Estimates, from a fitted model

For each compound: ML-estimated bandgap [electronvolts]; ML-estimated thermal expansion coefficient [10⁻⁶/K]; ML-estimated heat of formation [eV/atom]; ML-estimated shear modulus [gigapascals]; ML-estimated compression modulus [GPa]
Hg0.32Cd0.68S: 1.73 3.2 -0.59 17 58
Zn0.02Cd0.98S: 2.45 3.7 -0.78 18 61
In0.85Bi0.15F3: 5.30 20.6 -2.64 22 40.9
R-3 Ni0.25Mg0.75PtF6: 3.27 17.7 -2.21 29 36.4
Cu2GeNa2S4: 2.42 18.1 -0.77 20 43.3
Al0.3Ga0.78As0.22P0.7: 2.13 5.4 -0.56 50 82
Sn0.91Zn0.09O2: 3.86 4.6 -1.95 90 208
SiS1.2Se0.8: 2.76 14.2 -0.76 8 15.2